Approximate values: calculated results with some random noise added.

For the Nb3Pt(110) (Pm-3n)/zinc sulfide (110) (F-43m) interface (remark: this method failed a lab check: a barrier's change between two metals on one substrate), the approximate r2SCAN+rVV10 with HSE06 band edges n-type SBH is 0.8 eV.
This section concerns β-Ga2O3(001) covered by Ni5Ga3 (remark: this method failed its lab check), whose n-type SBH in approximate r2SCAN with HSE06 band edges is 1.46 eV.
The value we adopt for the approximate r2SCAN+rVV10 with HSE06 band edges n-type SBH of the CaAg(010) (Cmcm)/zirconia(111) (Fm-3m) interface (remark: this method failed a lab check: a barrier's change between two metals on one substrate) is 0.20 eV.
Going by approximate r2SCAN+rVV10 with HSE06 band edges, the n-type SBH for the TiAlN2(001) (P4/mmm) [rock salt (100)]/CdZnTe2(001) (P-4m2) [zincblende (100)] interface (remark: this method failed a lab check: a barrier's change between two metals on one substrate) should be 0.5 eV.
In the approximate r2SCAN with HSE06 band edges description of Au on F-terminated diamond(111) (remark: this method failed its lab check), the n-type SBH is 1.79 eV.
The n-type SBH for the diamond-type carbon(001)–iridium(001) interface, according to approximate r2SCAN+rVV10 with HSE06 band edges, is about 4.78 eV.
In this work, the n-type SBH for NiP on Si(111) (remark: this method failed its lab check) at the approximate r2SCAN with HSE06 band edges level is about 0.7 eV.
Question: For monolayer MoSi2N4 on Y(0001) (remark: this method failed a lab check: a barrier's change between two contacts, against spectra), what is the n-type SBH in approximate r2SCAN+rVV10 with HSE06 band edges? Answer: about -0.04 eV.
System: the Pt3Te4(0001) (R-3m)/zinc tin arsenide (110) (I-42d) interface (remark: this method failed a lab check: a barrier's change between two metals on one substrate); functional: approximate r2SCAN+rVV10 with HSE06 band edges; n-type SBH: about 0.39 eV.
Approximate r2SCAN+rVV10 with HSE06 band edges | the anatase-type titanium dioxide (001)–palladium(001) interface | n-type SBH | about 0.35 eV
